According to ML-r2SCAN+U, InMn₃Al₄O₁₂ in Im3̄ (remark: without LO-TO splitting) has an ω_max(Γ) of 752 cm⁻¹.
According to ML-DFT-r2SCAN, Ba2Sr3La5As2P3Se5 in P4/mmm (remark: without LO-TO splitting) has an ω_max(Γ) of 257 cm⁻¹.
At the ML-DFT-r2SCAN level, SrBe₂N₂ in P3̄m1 (remark: without LO-TO splitting) shows an ω_max(Γ) of 801 cm⁻¹.
According to ML-DFT-r2SCAN, CrN₂ in P6̄m2 (remark: without LO-TO splitting) has an ω_max(Γ) of 1120 cm⁻¹.
According to ML-DFT-HSE06, Bi₂Si₂O₇ in Fd3̄m (remark: without LO-TO splitting) has an ω_max(Γ) of 797 cm⁻¹.
According to ML-DFT-r2SCAN, Ba₂CePtO₆ in Fm3̄m (remark: without LO-TO splitting) has an ω_max(Γ) of 742 cm⁻¹.
According to ML-DFT-r2SCAN, Cu₂Sn₂SeO₉ in I4₁md (remark: without LO-TO splitting) has an ω_max(Γ) of 777 cm⁻¹.
According to ML-r2SCAN+rVV10, GeBi₆Se₃S₉ in P1̄ (remark: without LO-TO splitting) has an ω_max(Γ) of 351 cm⁻¹.
According to ML-r2SCAN+U+rVV10, KNiCl₃ in P6₃cm (remark: without LO-TO splitting) has an ω_max(Γ) of 299 cm⁻¹.
At the ML-DFT-r2SCAN level, AlGaSiF6 in P-1 (remark: without LO-TO splitting) shows an ω_max(Γ) of 782 cm⁻¹.
At the ML-DFT-r2SCAN level, In₂B₁₂Cl₁₂ in R3̄ (remark: without LO-TO splitting) shows an ω_max(Γ) of 1101 cm⁻¹.
According to ML-HSEsol, Ga₄SnS₄ in Pa3̄ (remark: without LO-TO splitting) has an ω_max(Γ) of 369 cm⁻¹.
According to ML-DFT-r2SCAN, RbPd₂Cl₅ in Imma (remark: without LO-TO splitting) has an ω_max(Γ) of 356 cm⁻¹.
According to ML-r2SCAN+rVV10, Li₂Ge(OH)₆·2H₂O in P2₁/c (remark: without LO-TO splitting) has an ω_max(Γ) of 3641 cm⁻¹.
At the ML-r2SCAN+U level, CuNi9S10 in P-1 (remark: without LO-TO splitting) shows an ω_max(Γ) of 365 cm⁻¹.
At the ML-DFT-r2SCAN level, MnRh in P4/mmm (remark: without LO-TO splitting) shows an ω_max(Γ) of 236 cm⁻¹.
At the ML-r2SCAN+rVV10 level, ZnCdHg4Se2S4 in C222 (remark: without LO-TO splitting) shows an ω_max(Γ) of 296 cm⁻¹.
According to ML-DFT-r2SCAN, Lu₃O₃(OH)Se in R3̄m (remark: without LO-TO splitting) has an ω_max(Γ) of 2543 cm⁻¹.
At the ML-r2SCAN+rVV10 level, CaErBiS₄ in Amm2 (remark: without LO-TO splitting) shows an ω_max(Γ) of 309 cm⁻¹.
According to ML-r2SCAN+rVV10, Li₂ZnSnS₄ in P4̄2m (remark: without LO-TO splitting) has an ω_max(Γ) of 410 cm⁻¹.
According to ML-DFT-r2SCAN, Fe₆Mo₉Pd₂Rh₁₉ in Amm2 (remark: without LO-TO splitting) has an ω_max(Γ) of 266 cm⁻¹.
According to ML-r2SCANh, Ra₂SrWO₆ in P2₁/c (remark: without LO-TO splitting) has an ω_max(Γ) of 816 cm⁻¹.
According to ML-DFT-r2SCAN, Cs₇InAg₁₅P₇SeS₂₉ in P1̄ (remark: without LO-TO splitting) has an ω_max(Γ) of 572 cm⁻¹.
At the ML-PBE0 level, Cs₂NaLuTi₂O₁₂ in Pmn2₁ (remark: without LO-TO splitting) shows an ω_max(Γ) of 1074 cm⁻¹.